Estimated by a model fitted to DFT

When MgCu2-type NdPt₂(100) on a tetragonal AlInP₂(001) [zincblende (100)] substrate is calculated with estimated r2SCAN+rVV10 (remark: this method failed a lab check: work of separation), the work of separation is 2.6 J/m^2.